Estimated by a model fitted to DFT

L21 Co2FeAl(111) deposited on tetragonal CuAu(001); ML-r²SCAN+rVV10; work of separation (WoS) 4.08 J m-2
Fm-3m Cu(111) on I-42d MgGeP2(101); ML-r²SCAN+rVV10 (remark: this method failed a lab check: work of separation); work of separation (WoS) 1.66 J m-2
orthorhombic SrNbO3(101) deposited on tetragonal BaO2(001); ML-r²SCAN+rVV10 (remark: this method failed a lab check: work of separation); work of separation (WoS) 0.98 J m-2
L10 NbIr(101) deposited on tetragonal TiAl3(112); ML-r²SCAN+rVV10; work of separation (WoS) 4.36 J m-2
cubic TiC(100) deposited on TiO2(101) [P4_2/mnm]; ML-r²SCAN+rVV10 (remark: this method failed a lab check: work of separation); work of separation (WoS) 1.15 J m-2
Pnma GaO2H(100) on Fm-3m CdO(100); ML-r²SCAN+rVV10; work of separation (WoS) 0.65 J m-2
hexagonal MoN(10-10) deposited on orthorhombic SrZrO3(001); ML-r²SCAN+rVV10 (remark: this method failed a lab check: work of separation); work of separation (WoS) 2.13 J m-2
hexagonal NbN(10-11) deposited on tetragonal Ba2ZnN2(001); ML-r²SCAN+rVV10 (remark: this method failed a lab check: work of separation); work of separation (WoS) 1.85 J m-2
Pm-3m SmRh(111) on Pm-3m LaCd(111); ML-r²SCAN+rVV10; work of separation (WoS) 2.81 J m-2
rhombohedral RbYS2(0001) deposited on α-Mg3Sb2(0001); ML-r²SCAN+rVV10; work of separation (WoS) 0.67 J m-2
Pmn21 WTe2(001) on Fd-3m LaNi2(100); ML-r²SCAN+rVV10; work of separation (WoS) 1.31 J m-2
cubic NaBr(100) deposited on cubic PbS(110); ML-r²SCAN+rVV10; work of separation (WoS) 0.36 J m-2
Fm-3m Ir2P(111) on Pm-3m YB6(111); ML-r²SCAN+rVV10; work of separation (WoS) 2.76 J m-2
LiGaO2(010)–Cu(001) interface; ML-r²SCAN+rVV10 (remark: this method failed a lab check: a work of adhesion's change between two substrates); interfacial cleavage energy 1.34 J m-2
Pm-3m PrHg(110) on Pm-3m HoHg(110); ML-r²SCAN+rVV10; work of separation (WoS) 2.16 J m-2
Pnma CoB(001) on C2/m Nb6C5(11-1); ML-r²SCAN+rVV10; work of separation (WoS) 5.15 J m-2